{"compound": "Y5ScS3C6", "space_group": "Imm2", "method": "ML-r2SCAN", "estimated energy band gap [eV]": 0.00}